Rough figures, taken from calculations and perturbed at random

Calculations on Sc_Hf in o-HfO2 (Pca2_1, #29) with approximate HSE06 (remark: the host may rearrange around Sc_Hf(+1)) yield an ε(+/0) − Ev of 0.97 eV.